compound; symmetry; functional; remark; largest spin moment within a sphere [μB]
monoclinic Li2MoTe3; Cm, #8; ML-r²SCAN; -; 1.14
orthorhombic MgIrRhSe4; Cmcm, #63; ML-r²SCAN; -; 0.56
Mg2Zr6Ti10VSn2; P-31m; ML-r²SCAN; -; 1.82
triclinic KBaMnF6; P1, #1; ML-r²SCAN+U+rVV10; -; 3.33
orthorhombic Na4CoAuO5; Cmcm, #63; ML-r²SCAN+U; -; 2.75
MgRh4Ir; C2/m; ML-r²SCAN; -; 0.36
hexagonal CoTa4Se8; P63/mmc, #194; ML-r²SCAN; -; 1.99
orthorhombic RuPdGe; Pnma, #62; ML-r²SCAN; -; 0.58
orthorhombic KCrIrO6; Pmm2, #25; ML-r²SCAN; -; 1.00
tetragonal FeCu9Al2; P4/mmm, #123; ML-r²SCAN; -; 3.09
monoclinic Sr4MnFe3O10; P21/c, #14; ML-r²SCAN+U; -; 3.79
orthorhombic HoCo6Al5; Cmmm, #65; ML-r²SCAN; 4f moments left out; 0.79
Sr3Ti4Fe12Si18Ge2; I-42m; ML-r²SCAN; -; 1.56
tetragonal HfCo2B2; I4/mmm, #139; ML-r²SCAN; -; 0.34
Ca2Y9Cr9NiIr6; P-6; ML-r²SCAN; -; 3.08
rhombohedral CrPS3; R-3, #148; ML-r²SCAN+rVV10; -; 2.81
orthorhombic Y11Mg9Ni4; Cmmm, #65; ML-r²SCAN; -; 0.18
Ba4CoSbO8; Cmmm; ML-r²SCAN+U; -; 2.91
triclinic CuTe6F2; P-1, #2; ML-r²SCAN+rVV10; -; 0.39
rhombohedral CoPt6Te5; R-3, #148; ML-r²SCAN; -; 1.74
tetragonal Sr7CuSb2O2; I4/mmm, #139; ML-r²SCAN+rVV10; -; 0.52
tetragonal TaV2AuO; P4/mmm, #123; ML-r²SCAN; -; 1.58
tetragonal MnFe2Ir9; P4/mmm, #123; ML-r²SCAN; -; 3.40
orthorhombic LaNi2GeN; Cmcm, #63; ML-r²SCAN; -; 0.33
Hf2NiN; P4/mmm; ML-r²SCAN; -; 0.38
tetragonal Sr2NiTaO6; I4/m, #87; ML-r²SCAN+U; -; 0.98
monoclinic Sr8Co3N8; C2/m, #12; ML-r²SCAN; -; 2.00
orthorhombic Ta2CoSi; Cmcm, #63; ML-r²SCAN; -; 0.95
tetragonal HfTaMn2Pd2Al2; P-4m2, #115; ML-r²SCAN; -; 2.82
Ra6VO8; Pccn; ML-r²SCAN; -; 0.63
tetragonal MoFe2Ir; P4/mmm, #123; ML-r²SCAN; -; 2.54
tetragonal Ca2Zn4RuGe3; P-4m2, #115; ML-r²SCAN; -; 0.65